These calculated values have been blurred a little, so none is exact

| Compound | Space group | Case | Functional | Remark | Result |
|---|---|---|---|---|---|
| ZB GaAs | - | As at a site normally held by Ga next to one C atom in place of a host As atom | approximate HSE06 | - | binding energy (positive if they attract) (between neutral defects) 1.04 eV |
| wurtzite AlN | - | complex of boron replacing an aluminum atom and hafnium in place of one aluminum atom | approximate HSE06 | - | binding energy when E_F lies at the conduction band's bottom 0.97 eV |
| 4H-silicon carbide | - | complex of vanadium replacing Si and As replacing Si | approximate HSE06 | - | binding energy (positive if they attract) (As_Si(+1) + vanadium_Si(-1) → As_Si–vanadium_Si(0)) 0.58 eV |
| diamond | - | one Sn atom in place of a host C atom directly beside B at a site normally held by C | approximate HSE06 | - | binding energy (attraction positive) for B_C(-1) + Sn_C(0) + 2 h⁺ → B_C–Sn_C(+1) 2.72 eV |
| bulk 2H-WSe2 | - | Ta occupying one W site and substitutional P on the Se site on neighbouring sites | approximate HSE06 | - | binding energy (positive if they attract) (P_Se(0) + Ta_W(-1) + h⁺ → P_Se–Ta_W(0)) 0.03 eV |
| rutile GeO2 | - | vacancy on the Ge sublattice next to F substituting for O | approximate HSE06 | F_O–v_Ge(+2) can rearrange into a lower defect; the host may rearrange around F_O–v_Ge(+2); a lower state of F_O–v_Ge(+2) may be missing; F_O–v_Ge can rearrange into a lower defect; v_Ge(0) can rearrange into a lower defect; the host may rearrange around v_Ge(0); v_Ge can rearrange into a lower defect | binding energy of the +2 complex 1.82 eV |
| wurtzite BeO | P63mc | B on Be's site next to interstitial H | approximate HSE06 | - | binding energy of the complex formed via B_Be(+1) + H_i(-1) → B_Be–H_i(0) 1.25 eV |
| zinc-blende CdTe | F-43m | single Cd vacancy in the first coordination shell of P substituting for Te | approximate HSE06 | P_Te–v_Cd(+3) can rearrange into a lower defect; P_Te–v_Cd can rearrange into a lower defect; the host may rearrange around P_Te(+1) | binding energy (positive if they attract) (P_Te(+1) + v_Cd(0) + 2 h⁺ → P_Te–v_Cd(+3)) 2.36 eV |
| β-Ga2O3 | - | Li_Ga substitutional defect directly beside substitutional N on the O site | approximate HSE06 | - | energy gain upon Li_Ga(-1) + N_O(+1) → Li_Ga–N_O(0) 1.87 eV |
| HfZrO4 | Pc | Mg_Hf-Si_Hf pair, an ordered alloy | approximate HSE06 | - | binding energy (positive if they attract) (Fermi level at mid-gap) 0.25 eV |
| rhombohedral LaAlO3 | - | one F atom in place of a host O atom directly beside substitutional N on the O site | approximate HSE06 | - | Fermi-level-dependent binding energy at the conduction band's bottom 0.34 eV |
| cubic Y2O3 | Ia-3 | complex of Si replacing an Y atom and an O_i interstitial | approximate HSE06 | - | pair binding energy (Si_Y(+1) + O_i(0) → Si_Y–O_i(+1)) 0.32 eV |
| monoclinic ZrO2 | - | Ca_Zr-Cl_O pair | approximate HSE06 | the host may rearrange around Ca_Zr–Cl_O(+3); Ca_Zr–Cl_O(+3) may not be converged; the host may rearrange around Ca_Zr(0); the host may rearrange around Cl_O(+3) | binding energy for Ca_Zr(0) + Cl_O(+3) → Ca_Zr–Cl_O(+3) 1.01 eV |
| wurtzite ZnO | - | nearest-neighbour configuration of the V_Zn defect and a vacant Zn site | approximate HSE06 | the host may rearrange around v_Zn–v_Zn(0) | complex binding energy, v_Zn(0) + v_Zn(0) → v_Zn–v_Zn(0) 1.39 eV |
| bulk 2H-WS2 | - | vacancy left by a missing S atom and interstitial H on neighbouring sites | approximate HSE06 | - | binding energy for E_F pinned at the conduction band's bottom 1.78 eV |
| rock-salt MgO | - | Ga on Mg's site next to Ti on Mg's site | approximate HSE06 | - | binding energy associated with Ga_Mg(+1) + Ti_Mg(+1) → Ga_Mg–Ti_Mg(+2) -0.38 eV |
| monoclinic HfO2 | - | Al_Hf substitution next to zirconium on the hafnium site | approximate HSE06 | the host may rearrange around Al_Hf–Zr_Hf(+1); the host may rearrange around Al_Hf(+1) | defect-pair binding energy for Al_Hf(+1) + Zr_Hf(0) → Al_Hf–Zr_Hf(+1) -0.47 eV |
| zinc-blende GaP | - | complex of Te at a site normally held by P and the Mg_Ga substitutional defect at nearest-neighbour separation | approximate HSE06 | - | binding energy (positive if they attract) (between neutral defects) 2.63 eV |
| bixbyite In2O3 | - | Ge_In-Hf_In complex | approximate HSE06 | - | binding energy for E_F pinned at the conduction band's bottom -0.46 eV |
| α-Al2O3 | - | Ge_Al-Mg_Al complex | approximate HSE06 | some electrons of Ge_Al–Mg_Al(-3) may be the host's own | stabilization energy of the pair in Ge_Al(-2) + Mg_Al(-1) → Ge_Al–Mg_Al(-3) -0.85 eV |
| silicon | - | complex of an interstitial H atom and a single Ge atom replacing Si at nearest-neighbour separation | approximate HSE06 | - | binding energy (positive if they attract) (Ge_Si(0) + H_i(+1) → Ge_Si–H_i(+1)) 0.32 eV |
| h-BN | P63/mmc | nearest-neighbor pair of Mg in place of one B atom and Be on the B site | approximate HSE06 | Be_B–Mg_B(0) has rearranged away from the named sites | binding energy (positive if they attract) (Be_B(-1) + Mg_B(+1) → Be_B–Mg_B(0)) 1.41 eV |
| zircon, ZrSiO4 | - | substitutional F on the O sublattice beside a F atom occupying an O site | approximate HSE06 | the host may rearrange around F_O–F_O(-1); the host may rearrange around F_O(-1) | fixed-charge binding energy (q = -1) 0.9 eV |
| hafnon, HfSiO4 | - | nearest-neighbour pair of Ti on the Hf sublattice and a vacancy on the Si sublattice | approximate HSE06 | the host may rearrange around Ti_Hf–v_Si(-5); Ti_Hf–v_Si(-5) may not be converged; Ti_Hf–v_Si can rearrange into a lower defect; v_Si(-4) may not be converged; v_Si can rearrange into a lower defect | binding energy of the -5 complex -0.75 eV |